indium aluminum arsenide In3AlAs4 [P-43m, no. 215], Ti atom occupying an Al lattice site / ML-r2SCAN+rVV10 with HSE06 band edges (remark: further charges may be stable) / transition level ε(0/-1) measured from the VBM: 1.2 eV
As2Te3 [C2/m, no. 12], Mg atom occupying an As lattice site / ML-DFT-HSE06 (remark: further charges may be stable) / transition level ε(0/-1) measured from the VBM: 0.0 eV
Sr3Al2As4 [C2/c], C on As's site / ML-DFT-HSE06 (remark: further charges may be stable) / transition level ε(0/-1) measured from the VBM: 0.2 eV
Zn7HgCu16Si8S32 [Cm, no. 8], vacancy on the S sublattice / ML-r2SCAN+rVV10 with HSE06 band edges (remark: further charges may be stable) / transition level ε(0/-1) measured from the VBM: 1.7 eV
Ga2MgSiN4 [I-42m, no. 121], vacancy on the Mg sublattice / ML-DFT-HSE06 (remark: further charges may be stable) / transition level ε(0/-1) measured from the VBM: 1.3 eV
BaZn2As2O8 [P21/c, no. 14], Ge atom occupying an As lattice site / ML-r2SCAN with HSE06 band edges (remark: further charges may be stable) / transition level ε(0/-1) measured from the VBM: 1.9 eV
Zn2SrSi2O7 [Pmn21, no. 31], Li atom occupying a Zn lattice site / ML-DFT-HSE06 (remark: further charges may be stable) / transition level ε(0/-1) measured from the VBM: 0.8 eV
C3H3CuN2 [P21/c, no. 14], vacancy on the N sublattice / ML-DD-RSH-CAM (remark: further charges may be stable) / transition level ε(0/-1) measured from the VBM: 3.7 eV